Machine-learning estimates, not calculations

Compound, Method, Work of separation [J/m²]
ErSb(100)/Ta₅B₆(010) interface, ML-r²SCAN+rVV10, 2.24